Wherever a method is named below, the value is a machine-learned estimate of what it would give, not a calculation or measurement. Some random noise has been added.

Using estimated r2SCAN, we find that the dopant segregation energy (best interface site relative to the semiconductor interior, negative if the interface is preferred) for Mg on the Si sublattice in the interfacial region of Ta5Si3 (relaxed from COD 1528331)/Si(111) (remark: an idealized interface) is about -2.8 eV.
The entry for Mo at an interstitial site at the interface of SiGe3(001) with an overlayer of amorphous Hf0.7Ga0.3O1.85 (remark: an idealized interface; a learned potential made the glass) records the estimated r2SCAN segregation energy per atom (most stable interface position minus a position inside the semiconductor) as -0.1 eV.
With the estimated HSE06 functional, the pair dissociation energy (energy needed to split the neutral pair into isolated neutral defects) for Y at a site normally held by Si and substitutional Pt on the Si site in adjacent positions in the SiGe, ordered as zinc blende (the real alloy is random) lattice works out to 1.17 eV.
In estimated HSE06, the binding energy (cost of moving the two defects far apart, all species neutral) associated with an interstitial W atom next to one Cu atom in an interstitial position in GeO2 (P42/mnm) is 0.0 eV.
Next is Hf at an interstitial site where Re meets Si(001) (remark: an idealized interface), where estimated r2SCAN puts the dopant segregation energy at about -3.94 eV.
Entry for an overlayer of W(110) on fluorite-type CaF2(111) with 13.1 F atoms per square nanometre at the buried interface (remark: not checked against measurements): estimated r2SCAN relaxed interfacial work of separation = 0.1 J/m².
The short answer is that the estimated HSE06 binding energy for Be at a site normally held by Ga as a nearest neighbour of substitutional Mo on the Ga site in GaSb (remark: all defects neutral) is 0.1 eV.
This section concerns the defect in Ge made by adding the Co interstitial to a vacancy whose nearest neighbours include two Bi (remark: all defects neutral), whose interstitial trapping energy in estimated HSE06 is 2.2 eV.
We consider Rh(001) deposited over 7.4 S atoms per square nanometre on tetragonal zirconia-type HfO2(101) (remark: this method failed a lab check: a work of adhesion's change between two substrates), for which the estimated r2SCAN+rVV10 separation energy per unit area (after relaxation, impurity kept on the side that minimizes the energy) is 0.48 J/m².
The pair stabilization energy (energy saved by combining two neutral defects into a neutral complex) that estimated HSE06 assigns to Sb at a site normally held by Mo next to substitutional F on the Se site in monolayer MoSe2 is 2.2 eV.
The estimated HSE06 result for the defect-pair binding energy (all species neutral, positive for attraction) of Ag substituting for Ge adjacent to the Pt_i defect in SiGe, ordered as zinc blende (the real alloy is random) is about 1.6 eV.
Result for an interstitial Al atom next to a single Cl atom replacing Te in ZnTe (F-43m), estimated HSE06 level, defect binding energy (pair and separate parts all uncharged, positive means bound): 1.3 eV.
The relaxed film-substrate work of separation obtained with estimated r2SCAN+rVV10 for CaF2(110) (fluorite structure) covered first with 6.0e14 O atoms per square centimetre and then with TiN(001) (remark: this method failed a lab check: a work of adhesion's change between two substrates) is 0.68 J/m².
If you need the defect binding energy (pair and separate parts all uncharged, positive means bound) for the first-neighbour pair formed by one Au atom in an interstitial position and a single Pt interstitial in InGaZnO4, estimated HSE06 gives 1.7 eV.
If estimated r2SCAN is used for the amorphous SiO2/Si(001) heterointerface hosting a single Fe interstitial (remark: an idealized interface; a learned potential made the glass), the resulting interfacial segregation energy (energy at the preferred interface site, taking the semiconductor interior as zero) is -0.48 eV.
We report the estimated HSE06 neutral-interstitial binding energy for interstitial W attached to a cluster of three Bi substituted next to a vacancy in germanium as 1.2 eV.
For an overlayer of In(101) on HfC(110) (rock salt structure) with Cl at a coverage of 0.23 ML at the buried interface (remark: not checked against measurements), the relaxed film-substrate work of separation expected from estimated r2SCAN is 1.8 J/m².
